# ML estimates for possibly hypothetical materials (not calculations)

## orthorhombic LaTa3Ni2C3 (space group #63)
ML-r2SCAN results
DOS(E_F): 0.418 per eV per atom

## tetragonal Mg3Fe2O6 (space group #139), for T = 300 K
ML-r2SCAN+U results
heat-capacity-weighted anharmonic phonon linewidth as a percentage of frequency: 2.64

## rhombohedral Ba7NiIr2O12 (space group #155)
ML-r2SCAN+U results
sound velocity v_T (shear mode): 2.33 km/s

## rhombohedral CsPF6 (space group #148)
ML-r2SCAN shifted to the HSE06 gap results
ideal PCE at 0.5 μm absorber thickness (direct transitions only): 0.0 %

## B(01-12) (R-3m) on a PbBi2S4(001) (Pnma) substrate, lattice match 2
ML-r2SCAN+rVV10 results
interface dipole (ID): 0.39 eV

## monoclinic Mg6TaW4F5 (space group #12)
ML-r2SCAN results
ε_1 at 633 nm: 7.8

## monoclinic BaGeS2O12 (space group #3), for T = 300 K
ML-r2SCAN results
lattice contribution to the thermal conductivity with 100 nm grains: 0.97 W m⁻¹ K⁻¹

## orthorhombic Ag2BeSnTe4 (space group #40)
ML-r2SCAN+rVV10 and r2SCAN results
maximum piezoelectric strain constant in shear: 5.8 pC/N